non-crystalline SiGeOxNy (Si:Ge = 77:23, O:N = 80:20)
functional: ML-r²SCAN+rVV10
remark: a learned potential made the glass
Young modulus: 87 GPa

Zr3NP (Cmcm), (130)-oriented surface
functional: ML-r2SCAN
hydrogen adsorption energy calculated with the r²SCAN functional: -1.48 eV

anti-K2NiF4-type Ca4Bi2O, silver dopant on a calcium site (AgCa)
functional: an ML model of the study of a defect (r²SCAN+rVV10, against HSE06's band edges)
remark: further charges may be stable
energy of formation of the defect with the Fermi energy at the gap centre, in the growth limit that favours it: 0.59 eV

HfAuZn2 (F-43m), (100)-oriented surface
functional: ML-PBEsol
E_surf: 1.51 J/m^2

amorphous Si55B36Al9 oxynitride with 23% N
functional: ML-r²SCAN+rVV10
remark: a learned potential made the glass
mass density: 2.27 g/cm3

non-crystalline Al0.44Ta0.29Y0.27O1.79
functional: ML-r²SCAN+rVV10
remark: a learned potential made the glass
Young modulus: 120 GPa

B2 PrMg(100)/orthorhombic Ca2Sn(001) stack
functional: ML-r²SCAN+rVV10 with HSE06 band edges
remark: this method failed a lab check; 4f levels left out
Schottky barrier height for electrons: 0.30 eV

Zr2Si (dizirconium silicide) (I4/mmm), (101)-oriented surface
functional: ML-r2SCAN
E_surf: 1.98 J/m^2

GaAlAs2 (R3m), Zn on Ga's site
functional: ML-HSE06
remark: further charges may be stable
E(1-/0) - E_VBM: 0.02 eV

NbOs2SiC (Cmcm), (110)-oriented surface
functional: ML-r²SCAN+rVV10
WF: 4.51 eV

Ag13Bi9As4SeS24 (R-3m)
functional: ML-r2SCAN
me*: 0.31 m0

CsY2CuSe4 (Cmcm), (001)-oriented surface
functional: ML-r2SCAN
E_surf: 0.44 J/m^2